Machine-learning estimates, not calculations

monoclinic HfO2, Mo in place of one Hf atom next to substitutional Y on the Hf sublattice | ML-estimated HSE06 | charge-conserving binding energy for Mo_Hf(+1) + Y_Hf(-1) → Mo_Hf–Y_Hf(0): 0.31 eV
hexagonal La2O3, B atom occupying a La site next to P replacing a La atom | surrogate HSE06 | complex binding energy, B_La(+1) + P_La(+2) → B_La–P_La(+3): 0.66 eV
θ-Al2O3, C substituting for O immediately neighbouring the H interstitial | ML-predicted HSE06 | complex binding energy for total charge -1: 2.78 eV
α-GaN, first-neighbour pair formed by a single Cl atom replacing N and the K_i defect | ML-HSE06 | binding energy when E_F lies at the conduction band's bottom: 0.13 eV
wurtzite AlN (P63mc), single Cl atom replacing N with an interstitial Li atom as its nearest neighbour | ML-HSE06 | binding energy of the neutral pair: 1.05 eV
diamond-cubic Ge (Fd-3m), interstitial C with one F atom in an interstitial position as its nearest neighbour | ML-predicted HSE06 | binding energy associated with C_i(+1) + F_i(-1) → C_i–F_i(0): 1.26 eV
β-Ga2O3, Fe occupying one Ga site adjacent to Na occupying one Ga site | estimated HSE06 | association energy for Fe_Ga(0) + Na_Ga(0) → Fe_Ga–Na_Ga(0): 0.47 eV
tungstenite (WS2) (P63/mmc), In on W's site next to Ti on W's site | ML-predicted HSE06 | complex binding energy with E_F at mid-gap: -0.59 eV
molybdenite (MoS2) (P63/mmc), B_Mo-O_S pair | estimated HSE06 | complex binding energy for total charge 0: 0.28 eV
zircon-type ZrSiO4, first-neighbour pair formed by one Sn atom in place of a host Si atom and the Be-on-Si substitution | surrogate HSE06 | binding energy (positive if they attract) (Be_Si(-2) + Sn_Si(0) → Be_Si–Sn_Si(-2)): 0.13 eV
4H-SiC, B on C's site next to Sc on C's site | surrogate HSE06 | binding energy (Fermi level at mid-gap): 0.65 eV
anatase TiO2, complex of the P_O substitutional defect and a single Sn atom replacing Ti at nearest-neighbour separation | estimated HSE06 | binding energy (positive if they attract) (P_O(+5) + Sn_Ti(0) → P_O–Sn_Ti(+5)): 0.23 eV